Estimates for ideal, clean interfaces

Pd(111) on SnO2-ended BaSnO3(001) (cubic perovskite structure) | ML-estimated r2SCAN+rVV10 (remark: this method failed a lab check: a work of adhesion's change between two substrates) | interfacial work of separation 1.87 J/m2
Pnma ZrGe(001) on P63/mmc Be(10-10) | ML-estimated r2SCAN+rVV10 | interfacial work of separation 2.53 J/m2